cubic C1 Cr3 O1(111) slab (Pm-3m, cubic) by ML-r2SCAN → surface formation energy 1.77 J m-2
orthorhombic Ca2 F8 Mo1 Na1(201) slab (Cmmm, orthorhombic) by ML-r2SCAN → surface formation energy 0.56 J m-2
monoclinic Ag1 As1 O18 Pd3 Ta4(11-1) slab (P21/m, monoclinic) by ML-r2SCAN → surface formation energy 1.00 J m-2
cubic In1 Pt7(211) slab (Fm-3m, cubic) by ML-r2SCAN → surface formation energy 1.75 J m-2
monoclinic C2 Ni3 S1(131) slab (C2/m, monoclinic) by ML-r2SCAN+rVV10 → surface formation energy 0.88 J m-2
cubic Pd1 Pt1 Sn1(100) slab (P213, cubic) by ML-r2SCAN → surface formation energy 1.06 J m-2
monoclinic Ag2 Ca5 N6 S1 Sn2(10-1) slab (Pc, monoclinic) by ML-r2SCAN → surface formation energy 0.95 J m-2
triclinic Mn3 O6 Pa1(1-21) slab (P1, triclinic) by ML-r2SCAN+U → surface formation energy 0.93 J m-2
YSF (P63/mmc), (10-10) surface by ML-r2SCAN → surface formation energy 0.63 J m-2
Na2Au3Ga5 (Cmc21), (110) surface by ML-r2SCAN → surface formation energy 0.65 J m-2
LaPdRu2 (Fm-3m), (111) surface by ML-r2SCAN → surface formation energy 0.86 J m-2
monoclinic Cd3 Ga2 Te6(10-1) slab (C2, monoclinic) by ML-r2SCAN+rVV10 → surface formation energy 0.43 J m-2
tetragonal Mn1 Pd1 Pt2(001) slab (I4/mmm, tetragonal) by ML-r2SCAN+rVV10 → surface formation energy 2.36 J m-2
Ca3SrO4 (Cmmm), (201) surface by ML-r2SCAN → surface formation energy 0.70 J m-2
orthorhombic C1 Cr2(101) slab (Pnnm, orthorhombic) by ML-r2SCAN → surface formation energy 2.21 J m-2
trigonal Lu2 N3 Zr1(10-13) slab (P-3m1, trigonal) by ML-r2SCAN+rVV10 → surface formation energy 2.15 J m-2